# Learned estimates of DFT results for possibly hypothetical materials (not simulated directly)

With ML-hybrid DFT (HSE06), we obtain for Np3Li3KFr2Br18 (P21) an electronic permittivity of 3.21. Calculations on Mg4Ti3O10 (C2) with ML-DFT (r2SCAN) yield an electronic permittivity of 4.16. Calculations on MgHgCd2S4 (Pmn21) with ML-hybrid DFT (HSE06) yield an electronic permittivity of 5.09. Calculations on ZrSnO3 (R-3) with ML-r2SCAN and r2SCAN+rVV10 yield an electronic permittivity of 4.62. With ML-DFT (r2SCAN), we obtain for PtRbCsH2 (R3m) an electronic permittivity by r2SCAN of 3.60. With ML-HSE06, on the structure from r2SCAN+U, we obtain for Zr4O11H6 (C2) an electronic permittivity in HSE06 of 3.55. Calculations on Lu4Na2Si9ON16 (Cm) with ML-DFT (r2SCAN) yield an electronic permittivity by r2SCAN of 4.49. With ML-DFT (r2SCAN), we obtain for HfLaO4Cl (Pnma) an electronic permittivity of 4.00. With ML-DFT (r2SCAN), we obtain for Ge2Sb4Te2Se7S (C2/c) an electronic permittivity by r2SCAN of 12.7. Calculations on TmY3Bi8Ta4O28 (P2/m) with ML-hybrid DFT (HSE06) yield an electronic permittivity of 5.16. With ML-DFT (r2SCAN), we obtain for Mg2Na2P3O9N (P213) an electronic permittivity of 2.45. Calculations on Na3BiCl6 (P-31c) with ML-r2SCAN+U and HSE06 yield an electronic permittivity of 2.89. With ML-r2SCAN and r2SCAN+rVV10, we obtain for C2H5N2Cl (Cmc21) an electronic permittivity of 2.65. Calculations on SrMg8Hg3Te12 (P1) with ML-DFT (r2SCAN) yield an electronic permittivity by r2SCAN of 6.09. With ML-DFT (r2SCAN), we obtain for Mo7Bi2Cd7Se28O3 (P3m1) an electronic permittivity of 8.7. With ML-DFT (r2SCAN), we obtain for Bi3NF6 (Pbcm) an electronic permittivity of 3.90. With ML-DFT (r2SCAN), we obtain for HgAg2SiSeS3 (Cm) an electronic permittivity by r2SCAN of 7.27. Calculations on In2TlKCs4F12 (Cm) with ML-DFT (r2SCAN) yield an electronic permittivity of 2.35. Calculations on VSrSi4O11 (Pna21) with ML-hybrid DFT (HSE06) yield an electronic permittivity of 2.56. With ML-DFT (r2SCAN), we obtain for BaMgF4 (Cmmm) an electronic permittivity by r2SCAN of 2.20. With ML-PBE0, we obtain for ZnF2 (Pa-3) an electronic permittivity of 2.42. Calculations on RbBH4 (P42/nmc) with ML-DFT (r2SCAN) yield an electronic permittivity of 2.28. With ML-hybrid DFT (HSE06), we obtain for CdCa5Se6 (C2/m) an electronic permittivity of 5.45. Calculations on Ga2MgCa20Ba9O33 (P21) with ML-r2SCANh yield an electronic permittivity of 3.45.